Task: estimate the ML-LDA result for Mg6Pd5As in No. 71.
Answer: predicted Eg 0.0 eV

Task: estimate the ML-r²SCAN+rVV10 result for an orthorhombic Ta3I7(110)/paraelectric BaAl2O4(0001) junction, lattice match 2 (remark: this method failed a lab check).
Answer: interfacial work of separation 0.3 J/m^2

Task: estimate the ML-r2SCAN result for YGa2 on Si(001).
Answer: areal energy density of the interface 0.7 J/m^2

Q: What does ML-HSE06 give for the (0001) face of BaGdHg3GaO7 in No. 186 (from the bulk band edges)?
A: The ionisation energy is 5.3 eV.